Surrogate-model predictions

compound, case, method, binding energy (positive if they attract) (F_O(+1) + Fe_i(+1) → F_O–Fe_i(+2)) [eV]
theta-alumina, F_O-Fe_i associate, ML-estimated HSE06, -0.53